Estimates for ideal, clean interfaces

{"formula": "film of hexagonal NbSe2(0001) on pyrite-type PtAs2(110)", "xc": "ML-predicted r²SCAN+rVV10", "remark": "this method failed a lab check: work of separation", "work of separation [J/m²]": 0.69}
{"formula": "film of tetragonal Fe2B(101) on tetragonal Sn(101)", "xc": "ML-predicted r²SCAN+rVV10", "work of separation [J/m²]": 2.56}
{"formula": "film of cubic LaS(100) on tetragonal FePt(001)", "xc": "ML-predicted r²SCAN+rVV10", "work of separation [J/m²]": 1.79}
{"formula": "film of hexagonal Pm(0001) on hexagonal GaN(0001)A", "xc": "ML-predicted r²SCAN+rVV10", "remark": "this method failed a lab check: work of separation", "work of separation [J/m²]": 3.82}
{"formula": "Mg(0001) bonded to TaN-terminated ε-TaN-structured TaN(0001)", "xc": "ML-predicted r²SCAN+rVV10", "remark": "this method has passed no lab check, and failed one on pairs that react", "work of separation [J/m²]": 2.8}
{"formula": "film of CsCl-type ThTe(111) on hexagonal C(0001)", "xc": "ML-predicted r²SCAN+rVV10", "work of separation [J/m²]": 1.09}
{"formula": "film of tetragonal ZrS(001) on hexagonal ScB2(11-20)", "xc": "ML-predicted r²SCAN+rVV10", "work of separation [J/m²]": 2.1}
{"formula": "Pb(001) bonded to MgGa2O4(001)", "xc": "ML-predicted r²SCAN+rVV10", "remark": "this method failed a lab check: a work of adhesion's change between two substrates", "work of separation [J/m²]": 0.44}
{"formula": "film of cubic RuAl(111) on orthorhombic GeS(100)", "xc": "ML-predicted r²SCAN+rVV10", "remark": "this method failed a lab check: work of separation", "work of separation [J/m²]": 3.22}
{"formula": "Pbcn FeAl3Si2(001) on Fm-3m Pt(100)", "xc": "ML-predicted r²SCAN+rVV10", "work of separation [J/m²]": 5.2}
{"formula": "film of chalcopyrite CaGeN2(110) on tetragonal CuGaSe2(101)", "xc": "ML-predicted r²SCAN+rVV10", "work of separation [J/m²]": 1}
{"formula": "Pnma Nb2C(201) on Fm-3m YSb(100)", "xc": "ML-predicted r²SCAN+rVV10", "work of separation [J/m²]": 2.37}
{"formula": "film of orthorhombic MoP2(010) on tetragonal CsAgO(110)", "xc": "ML-predicted r²SCAN+rVV10", "remark": "this method failed a lab check: work of separation", "work of separation [J/m²]": 0.57}
{"formula": "P21/m Nb2Se3(10-1) on Pm-3m SrTl(110)", "xc": "ML-predicted r²SCAN+rVV10", "work of separation [J/m²]": 1.13}
{"formula": "Ce(111) on Ti-ended Ti2AlC(0001) (211 MAX structure)", "xc": "ML-predicted r²SCAN+rVV10", "remark": "this method has passed no lab check, and failed one on pairs that react", "work of separation [J/m²]": 3.04}
{"formula": "film of cubic ScAl3(100) on fluorite-type NiSi2(110)", "xc": "ML-predicted r²SCAN+rVV10", "work of separation [J/m²]": 2.32}
{"formula": "film of bcc Mo(110) on monoclinic BaBiO3(010)", "xc": "ML-predicted r²SCAN+rVV10", "remark": "this method failed a lab check: work of separation", "work of separation [J/m²]": 3.43}
{"formula": "film of trigonal HfTe2(0001) on cubic PtAl(111)", "xc": "ML-predicted r²SCAN+rVV10", "work of separation [J/m²]": 1.32}
{"formula": "film of cubic Nb3Al2C(100) on tetragonal ZnP2(001)", "xc": "ML-predicted r²SCAN+rVV10", "remark": "this method failed a lab check: work of separation", "work of separation [J/m²]": 2.14}
{"formula": "film of cubic CaTe(100) on CaFe2O4-type SrIn2O4(001)", "xc": "ML-predicted r²SCAN+rVV10", "work of separation [J/m²]": 0.91}
{"formula": "film of δ-Ni2Si(101) on tetragonal NiF2(110)", "xc": "ML-predicted r²SCAN+rVV10", "remark": "this method failed a lab check: work of separation", "work of separation [J/m²]": 1.06}
{"formula": "film of orthorhombic W2C(010) on orthorhombic NiGe(011)", "xc": "ML-predicted r²SCAN+rVV10", "work of separation [J/m²]": 3.29}
{"formula": "film of fcc Ni(100) on orthorhombic Ru2Si(100)", "xc": "ML-predicted r²SCAN+rVV10", "work of separation [J/m²]": 4.44}
{"formula": "I4/m Hf5Te4(100) on Pm-3n Nb3Sn(110)", "xc": "ML-predicted r²SCAN+rVV10", "work of separation [J/m²]": 2.76}
{"formula": "film of hexagonal PtSn(10-10) on orthorhombic Co2Si(101)", "xc": "ML-predicted r²SCAN+rVV10", "work of separation [J/m²]": 2.67}
{"formula": "P-62m Pd2Si(11-21) on Fd-3m LaPt2(111)", "xc": "ML-predicted r²SCAN+rVV10", "work of separation [J/m²]": 3.05}
{"formula": "film of fcc Pd(110) on rhombohedral RbSmS2(10-11)", "xc": "ML-predicted r²SCAN+rVV10", "remark": "this method failed a lab check: work of separation", "work of separation [J/m²]": 1.51}
{"formula": "Pnnm RuSb2(010) on P-3m1 ZrS2(0001)", "xc": "ML-predicted r²SCAN+rVV10", "work of separation [J/m²]": 0.35}
{"formula": "film of cubic Ni3Ge(111) on monoclinic Ba2Bi2O5(10-1)", "xc": "ML-predicted r²SCAN+rVV10", "remark": "this method failed a lab check: work of separation", "work of separation [J/m²]": 0.89}
{"formula": "Cmcm ZrGe2(010) on I4/mmm La2BiO2(101)", "xc": "ML-predicted r²SCAN+rVV10", "work of separation [J/m²]": 1.78}
{"formula": "film of hexagonal Pt2Si3(10-10) on cubic LaCd(100)", "xc": "ML-predicted r²SCAN+rVV10", "work of separation [J/m²]": 3.07}
{"formula": "film of hexagonal BeO(11-20) on orthorhombic AlTaO4(001)", "xc": "ML-predicted r²SCAN+rVV10", "work of separation [J/m²]": 0.3}